| Crystal | Theory | Remark | Electron barrier [eV] |
|---|---|---|---|
| YGa2 on diamond(001) | ML-r²SCAN with HSE06 band edges | this method failed a lab check | 4.2 |